We used a machine-learned model to estimate what the named method would give for every value below; these are not calculations or measurements. Some random noise has been added.

ML-estimated HSE06 predicts the E<sub>bind</sub> for neutral pair from neutral constituents (positive means attraction) for a complex of interstitial Ta and interstitial Nb (Ta<sub>i</sub>–Nb<sub>i</sub>) in monoclinic hafnium(IV) oxide (No. 14) to be 0.20 eV.
Turning to the defect in diamond-cubic germanium (Fd-3m, cubic) made by adding a single Fe interstitial to a vacant site bordered by one N in substitutional positions, the ML-estimated HSE06 incremental binding energy (separate cluster and interstitial minus the combined complex, all neutral) amounts to 3.7 eV.
If ML-estimated r2SCAN+rVV10 is used for Cu (111) on RuO2 (100) with 5.4 Cr atoms per square nanometre between them (remark: this method has passed no lab check, and failed one on pairs that react), the resulting relaxed adhesion energy (work per area to split the interface, minimized over which surface keeps the impurity) is 1.8 J/m^2.
Method: ML-estimated r²SCAN; property: segregation energy per dopant atom; structure: an interstitial Mo atom at the junction of LaCu2 and Si (111) (remark: an idealized interface); value: about -1.9 eV.
The complex binding energy (positive = bound) for neutral pair from neutral constituents for Pd on Zn's site next to vanadium on Zn's site in ZnTe (F-43m), according to ML-estimated HSE06, is 1.48 eV.
The entry for the Sb (0001)/Si-terminated W5Si3 (110) boundary decorated with 8.2 atoms/nm² of Mn (remark: not checked against measurements) records the ML-estimated r²SCAN work of adhesion (energy per area to part the interface into relaxed surfaces, leaving the impurity where the energy is lower) as 2.08 J/m^2.
For Pd (001) in contact with bixbyite-type In2O3 (110) across an interface containing a sheet density of 1.4e15 O atoms per cm² (remark: this method failed a lab check: a work of adhesion's change between two substrates), the relaxed separation work at the ML-estimated r2SCAN+rVV10 level of theory is 0.24 J/m^2.
Using ML-estimated HSE06, we find that the binding energy (positive if they attract) (between neutral defects) for a vacancy–Pd defect pair (V_O–Pd_i) in bromellite (beryllium monoxide) is 6.9 eV.
Within ML-estimated HSE06, the binding energy (positive if they attract) (between neutral defects) for a nearest-neighbor Si_Sn–Cl_O pair in α-SnO (No. 129) comes to 0.60 eV.
The ML-estimated r²SCAN work of separation for an interface holding 12.8 atoms of B per square nanometre between Nb (110) and MgO (001) (remark: not checked against measurements) is 0.44 J/m^2.
[ML-estimated HSE06] The binding energy (neutral defects, positive means attraction) for Zn substituting for Be complexed with a S interstitial defect in wurtzite BeO (P6_3mc) is about 1.95 eV.
